Predictions of a model fitted to DFT (not simulated directly)

VSrBi2O6 (P2_1/c); ML-r²SCAN+U; gap to the next-higher conduction band in the same spin channel: 0.00 eV
AcZnUO6 (P312); ML-r²SCAN+U; gap to the next-higher conduction band in the same spin channel: 0.14 eV
Hg4TlMn3F16 (P2_1); ML-r²SCAN; gap to the next-higher conduction band in the same spin channel: 0.82 eV
V8NbSn2GdO28 (P-1); ML-r²SCAN; gap to the next-higher conduction band in the same spin channel: 0.04 eV
PdNiBaO4 (Imma); ML-r²SCAN+U; gap to the next-higher conduction band in the same spin channel: 0.17 eV
In2MnF4 (I4/mmm); ML-r²SCAN+U; gap to the next-higher conduction band in the same spin channel: 0.75 eV
MnYSr2O5 (C2/m); ML-r²SCAN+U; gap to the next-higher conduction band in the same spin channel: 1.04 eV
U2MnO8 (P-3m1); ML-r²SCAN+U+rVV10; gap to the next-higher conduction band in the same spin channel: 0.01 eV
UAu2LiS4 (P2/m); ML-r²SCAN; gap to the next-higher conduction band in the same spin channel: 0.07 eV
Mn2Si3 (P-4c2); ML-r²SCAN; gap to the next-higher conduction band in the same spin channel: 0.02 eV
OsBa2Li3O6 (C2/m); ML-r²SCAN+U; gap to the next-higher conduction band in the same spin channel: 0.07 eV
ULiRbSe3 (Cmcm); ML-r²SCAN+rVV10; gap to the next-higher conduction band in the same spin channel: 0.03 eV
Ni3ZnY8F32 (P6_3); ML-r²SCAN+U; gap to the next-higher conduction band in the same spin channel: 0.01 eV
C4H8CoO7 (P-1); ML-r²SCAN+U+rVV10; gap to the next-higher conduction band in the same spin channel: 0.09 eV
GdAu2LuO4 (P-1); ML-r²SCAN; gap to the next-higher conduction band in the same spin channel: 0.41 eV
MnSiB2O6 (R-3); ML-r²SCAN+U; gap to the next-higher conduction band in the same spin channel: 0.06 eV
CdNiPtO4 (Imma); ML-r²SCAN+U; gap to the next-higher conduction band in the same spin channel: 0.55 eV
PuAgBaPo3 (P2/c); ML-r²SCAN; gap to the next-higher conduction band in the same spin channel: 0.00 eV
TcCo4Ta3BrCl3O16 (R-3m); ML-r²SCAN+U; gap to the next-higher conduction band in the same spin channel: 0.04 eV
MnCoNd2O6 (C2/m); ML-r²SCAN; gap to the next-higher conduction band in the same spin channel: 0.95 eV
Co2CsCl6 (Imma); ML-r²SCAN+U; gap to the next-higher conduction band in the same spin channel: 0.04 eV
Os2KCs3Se8 (P-3m1); ML-r²SCAN; gap to the next-higher conduction band in the same spin channel: 0.02 eV
Fr2CdMnCl6 (Fm-3m); ML-r²SCAN+U+rVV10; gap to the next-higher conduction band in the same spin channel: 1.41 eV
OsK3Cs2O6 (C2/m); ML-r²SCAN; gap to the next-higher conduction band in the same spin channel: 0.07 eV